Estimates, from a fitted model

For each compound: ML-estimated E_g [electronvolts]; ML-estimated formation enthalpy [eV per atom]; ML-estimated thermal conductivity [W/(m K)]
MnCo5H2O7 2.29 -1.36 3.4
Na2InAgBr6 (Fm-3m, no. 225) 2.80 -1.23 0.45
RbAg7Te4 0.49 -0.28 0.21
BaAu0.3Cl0.7I5O15 2.81 -0.64 1.1
Al1.66Ga0.34O3 7.80 -3.28 11
CuGa0.95Sc0.05AsSe 1.17 -0.44 3.5
Zn1.92Ti1.04O2S2 (Fd-3m, no. 227) 1.79 -1.82 1.7
Li3Yb3B4Se12 1.67 -1.06 1.9
GeAs0.05Sb3.95Te7 0.39 -0.15 0.74
Ga0.95Hg0.03Sb0.97Te0.05 0.66 -0.21 8
CsAg2Br3 3.57 -1.03 0.17
Pb0.96Ba0.04Se 0.27 -0.55 1.4
Ba2PrAlTe5 (Cmc21, no. 36) 1.44 -1.54 0.54
F6PtC4S6 2.60 -0.71 2.6
SiSbSe 1.39 -0.29 2.9
CaGa2Se2Te2 (Cccm, no. 66) 1.66 -0.97 1.2
Na3B0.5Al0.5P2 2.11 -0.53 2.0
P2H16C6Cl2O3 (P21) 5.81 -0.37 1.5
LaAg0.94Na0.06Se2O8 3.88 -1.50 1.4
Ba2GaS0.4Se3.6 2.26 -1.71 0.75
In0.5P0.5Ga0.61As0.39 1.37 -0.38 4.7
CsGeBiSe4 1.46 -0.63 0.44
K2Sn2Te 1.07 -0.59 1.0
Bi1.25Sb0.75Te2S 0.30 -0.20 0.77